Ru(0001) on PbWO4(001) (scheelite structure) by ML-r2SCAN+rVV10 -> vertical distance across the interface 1.9 Å
ScGaO3 in R3c by ML-r2SCAN shifted to the HSE06 gap -> static electronic birefringence 0.06
Cs8AlO4 in Ibam by ML-DFT-r2SCAN -> C11 15 GPa
Pt4Ag4Ga in P-6 by ML-DFT-r2SCAN -> Im ε_inter at ħω = 2 eV 15
Ba2Sr24AlIn4Ga2 in I4/mmm by ML-DFT-r2SCAN -> (ρλ)_max (worst transport axis) 119 ×10⁻¹⁶ Ω m²
K2InMoF8 in Cmmm by ML-r2SCAN+U shifted to the HSE06 gap -> 589 nm absorption coefficient due to k-conserving transitions 0 per μm
NiSbPt2Rh8 in P1 by ML-DFT-r2SCAN -> estimated band gap with SOC 0.0 eV
GaSiAsO5 in I-4 by ML-DFT-r2SCAN -> ZPE 82 meV/atom